Estimates for ideal, clean interfaces

crystal  functional  ideal work of separation [J/m²]
orthorhombic CuTe(001) on a B27-TiB(001) substrate  surrogate r2SCAN+rVV10  1.5
Pm-3n W(100) on Fm-3m Ir(100)  surrogate r2SCAN+rVV10  6.6